Estimates, from a fitted model

# ML-estimated work function [electron volts]; ML-estimated linear expansion coefficient [ppm/°C]; ML-estimated formation energy [eV/atom]
VHf2Se4: 4.3, 10.9, -1.32
TlBi0.77Sb0.23Te2: 4.8, 19.3, -0.25
Mo0.6Zr1.4O0.92: 3.5, 7.9, -1.77
Cs2Nb2CoO7: 3.5, 14.3, -2.48
CsAs3: 3.2, 29.1, -0.32
SnPdSe3: 5.3, 11.7, -0.41
ZrN0.8827Sb0.0273: 2.8, 7.9, -1.88
Mn0.6Pt0.4Zn: 4.3, 15.8, -0.36
NaInSnAs2: 3.9, 17.9, -0.33
FePd2: 4.6, 14.5, -0.15
NiCSN: 5.2, 14.7, 0.06
Co0.92Ni0.08: 4.6, 12.2, -0.01
Cs2SeI6: 5.0, 45.2, -0.77
EuNi2Sb2: 3.8, 15.8, -0.65
CH5N2SnCl3: 5.0, 28.0, -0.49
Ba0.94Sr0.06: 2.5, 20.5, -0.03